Estimated by a model fitted to DFT

{"compound": "P63/mcm Hf5Ge3(0001) on R-3m RbHoO2(10-14)", "method": "estimated r²SCAN+rVV10", "remark": "this method failed a lab check: work of separation", "work of separation (WoS) [J/m2]": 1.68}
{"compound": "Co₂MnGa(111) (Fm-3m) on a Li₂S(111) (Fm-3m) substrate", "method": "estimated r²SCAN+rVV10", "remark": "this method failed a lab check: work of separation", "work of separation (WoS) [J/m2]": 1.58}
{"compound": "Ca(111) on top of MoN-ended MoN(11−20)", "method": "estimated r²SCAN+rVV10", "remark": "this method has passed no lab check, and failed one on pairs that react", "interfacial cleavage energy [J/m2]": 2.41}
{"compound": "Hf₅Te₄(110) (I4/m) on a Sn(100) (I4₁/amd) substrate", "method": "estimated r²SCAN+rVV10", "work of separation (WoS) [J/m2]": 1.07}